Learned estimates of DFT results (not calculations)

Q: What does ML-r2SCAN give for amorphous Fe<sub>0.43</sub>Co<sub>0.27</sub>Ta<sub>0.2</sub>Nb<sub>0.1</sub> (remark: a learned potential made the glass; the modulus is about 15% above a fully relaxed glass's)?
A: The modulus of elasticity is 151 GPa.

Q: What does ML-r²SCAN+U give for LiCa<sub>3</sub>MgFeGe<sub>4</sub>O<sub>14</sub> (P1, triclinic) (remark: without LO-TO splitting)?
A: The highest phonon wavenumber at q = 0 (without LO–TO splitting) is 854 1/cm.

Task: estimate the ML-r²SCAN+rVV10 result for Hf<sub>2</sub>N<sub>2</sub>Po (P6<sub>3</sub>/mmc, hexagonal).
Answer: K<sub>0</sub> 151 GPa

Task: estimate the ML model of a dielectric-dependent hybrid + SOC result for the BaZr<sub>0.75</sub>Ti<sub>0.25</sub>O<sub>3</sub>–SrZr<sub>0.75</sub>Hf<sub>0.25</sub>O<sub>3</sub> heterointerface on PbSnO<sub>3</sub>(001) (remark: this method failed a lab check).
Answer: CBO (SrZr<sub>0.75</sub>Hf<sub>0.25</sub>O<sub>3</sub> relative to BaZr<sub>0.75</sub>Ti<sub>0.25</sub>O<sub>3</sub>) 1.4 eV

Task: estimate the ML-r²SCAN+rVV10 result for amorphous Ga<sub>0.35</sub>P<sub>0.34</sub>Zn<sub>0.26</sub>In<sub>0.05</sub>O<sub>1.71</sub> (remark: a learned potential made the glass).
Answer: per-atom formation energy -2.2 eV/atom

Task: estimate the ML model of a dielectric-dependent hybrid + SOC result for the β-In<sub>0.25</sub>Ga<sub>1.75</sub>O<sub>3</sub>–β-Al<sub>0.75</sub>In<sub>0.5</sub>Ga<sub>0.75</sub>O<sub>3</sub> heterointerface on β-Al<sub>1.25</sub>Ga<sub>0.75</sub>O<sub>3</sub>(−201) (remark: this method failed a lab check).
Answer: CBO (β-Al<sub>0.75</sub>In<sub>0.5</sub>Ga<sub>0.75</sub>O<sub>3</sub> relative to β-In<sub>0.25</sub>Ga<sub>1.75</sub>O<sub>3</sub>) 0.2 eV

Task: estimate the ML-r2SCAN result for LiTi3S6 (R-3).
Answer: free-carrier plasma frequency 2.3 eV

Task: estimate the ML-r2SCAN result for RbMo2SbO8 (P-1).
Answer: CBM effective mass 5 m₀